NaTa0.25Nb0.75O3/KNbO3 heterojunction, coherently strained to (001)-oriented KTa0.5Nb0.5O3 / an ML model of a dielectric-dependent hybrid+SOC (remark: this method failed a lab check) / conduction band offset ΔEc (positive if lower in the first layer) -0.35 eV
LaScO3/K0.5Ag0.5NbO3 heterojunction, coherently strained to (001)-oriented Ba0.5Sr0.5Zr0.25Hf0.75O3 / an ML model of a dielectric-dependent hybrid+SOC (remark: this method failed a lab check) / conduction band offset ΔEc (positive if lower in the first layer) -3.00 eV
PbZrO3/Ba0.5Pb0.5Zr0.75Ge0.25O3 heterojunction, coherently strained to (001)-oriented PbZr0.5Hf0.5O3 / an ML model of a dielectric-dependent hybrid+SOC (remark: this method failed a lab check) / conduction band offset ΔEc (positive if lower in the first layer) 0.62 eV
β-Al0.5In0.25Ga1.25O3/β-(Al0.375Ga0.625)2O3 heterojunction, coherently strained to (−201)-oriented β-Lu0.5Sc0.5GaO3 / an ML model of a dielectric-dependent hybrid+SOC (remark: this method failed a lab check) / conduction band offset ΔEc (positive if lower in the first layer) 0.33 eV
β-Al0.25In0.25Ga1.5O3/β-AlGaO3 heterojunction, coherently strained to (−201)-oriented β-Al0.75In0.5Ga0.75O3 / an ML model of a dielectric-dependent hybrid+SOC (remark: this method failed a lab check) / conduction band offset ΔEc (positive if lower in the first layer) 0.62 eV
SrHf0.75Ti0.25O3/BaSn0.25Ti0.75O3 heterojunction, coherently strained to (001)-oriented Ba0.5Pb0.5SnO3 / an ML model of a dielectric-dependent hybrid+SOC (remark: this method failed a lab check) / conduction band offset ΔEc (positive if lower in the first layer) -1.09 eV
CaSnO3/PbSn0.25Ti0.75O3 heterojunction, coherently strained to (001)-oriented KTaO3 / an ML model of a dielectric-dependent hybrid+SOC (remark: this method failed a lab check) / conduction band offset ΔEc (positive if lower in the first layer) -0.59 eV
LaAl0.75Sc0.25O3/Ba0.5Pb0.5ZrO3 heterojunction, coherently strained to (001)-oriented KTaO3 / an ML model of a dielectric-dependent hybrid+SOC (remark: this method failed a lab check) / conduction band offset ΔEc (positive if lower in the first layer) -1.33 eV
β-(In0.25Ga0.75)2O3/β-Al0.75In0.25GaO3 heterojunction, coherently strained to (010)-oriented β-Ga2O3 / an ML model of a dielectric-dependent hybrid+SOC (remark: this method failed a lab check) / conduction band offset ΔEc (positive if lower in the first layer) 1.03 eV
BiGa0.75Sc0.25O3/KTaO3 heterojunction, coherently strained to (001)-oriented KNb0.5Sb0.5O3 / an ML model of a dielectric-dependent hybrid+SOC (remark: this method failed a lab check) / conduction band offset ΔEc (positive if lower in the first layer) -0.39 eV
Sr0.5Ca0.5TiO3/KTa0.5Nb0.5O3 heterojunction, coherently strained to (001)-oriented Ca0.5Pb0.5HfO3 / an ML model of a dielectric-dependent hybrid+SOC (remark: this method failed a lab check) / conduction band offset ΔEc (positive if lower in the first layer) -0.44 eV
β-Al0.75In0.5Ga0.75O3/β-Ga2O3 heterojunction, coherently strained to (010)-oriented β-Al0.5In0.5GaO3 / an ML model of a dielectric-dependent hybrid+SOC (remark: this method failed a lab check) / conduction band offset ΔEc (positive if lower in the first layer) -0.09 eV
β-Ga2O3/β-(Al0.125Ga0.875)2O3 heterojunction, coherently strained to (001)-oriented β-In0.25Ga1.75O3 / an ML model of a dielectric-dependent hybrid+SOC (remark: this method failed a lab check) / conduction band offset ΔEc (positive if lower in the first layer) 0.17 eV
PbHfO3/LaYO3 heterojunction, coherently strained to (001)-oriented LaInO3 / an ML model of a dielectric-dependent hybrid+SOC (remark: this method failed a lab check) / conduction band offset ΔEc (positive if lower in the first layer) 2.81 eV
PbTiO3/LaScO3 heterojunction, coherently strained to (001)-oriented GdScO3 / an ML model of a dielectric-dependent hybrid+SOC (remark: this method failed a lab check) / conduction band offset ΔEc (positive if lower in the first layer) 2.79 eV
LaGaO3/KNb0.25Sb0.75O3 heterojunction, coherently strained to (001)-oriented BaZr0.5Sn0.5O3 / an ML model of a dielectric-dependent hybrid+SOC (remark: this method failed a lab check) / conduction band offset ΔEc (positive if lower in the first layer) -2.93 eV
β-(Al0.75In0.25)2O3/β-(Al0.25Ga0.75)2O3 heterojunction, coherently strained to (−201)-oriented β-In0.25Ga1.75O3 / an ML model of a dielectric-dependent hybrid+SOC (remark: this method failed a lab check) / conduction band offset ΔEc (positive if lower in the first layer) -0.73 eV
β-Al0.5In0.25Ga1.25O3/β-Al1.25Ga0.75O3 on β-Al0.25Ga1.75O3(010) / an ML model of a dielectric-dependent hybrid+SOC (remark: this method failed a lab check) / conduction band offset ΔEc (positive if lower in the first layer) 1.10 eV
K0.5Na0.5NbO3/K0.5Ag0.5NbO3 heterojunction, coherently strained to (001)-oriented NaSbO3 / an ML model of a dielectric-dependent hybrid+SOC (remark: this method failed a lab check) / conduction band offset ΔEc (positive if lower in the first layer) -0.07 eV
β-Ga2O3/β-Al0.5In0.5GaO3 heterojunction, coherently strained to (−201)-oriented β-Al0.75Ga1.25O3 / an ML model of a dielectric-dependent hybrid+SOC (remark: this method failed a lab check) / conduction band offset ΔEc (positive if lower in the first layer) 0.03 eV
Y0.5Bi0.5ScO3/LaAl0.25Sc0.75O3 on LaScO3(001) / an ML model of a dielectric-dependent hybrid+SOC (remark: this method failed a lab check) / conduction band offset ΔEc (positive if lower in the first layer) 1.25 eV
K0.5Ag0.5NbO3/LaAl0.75In0.25O3 heterojunction, coherently strained to (001)-oriented LaGaO3 / an ML model of a dielectric-dependent hybrid+SOC (remark: this method failed a lab check) / conduction band offset ΔEc (positive if lower in the first layer) 3.22 eV
β-Ga2O3/β-Al1.25In0.5Ga0.25O3 heterojunction, coherently strained to (001)-oriented β-Al1.25In0.25Ga0.5O3 / an ML model of a dielectric-dependent hybrid+SOC (remark: this method failed a lab check) / conduction band offset ΔEc (positive if lower in the first layer) 0.41 eV
β-(In0.125Ga0.875)2O3/β-Al0.25In0.25Ga1.5O3 heterojunction, coherently strained to (−201)-oriented β-Al0.25In0.25Ga1.5O3 / an ML model of a dielectric-dependent hybrid+SOC (remark: this method failed a lab check) / conduction band offset ΔEc (positive if lower in the first layer) 0.14 eV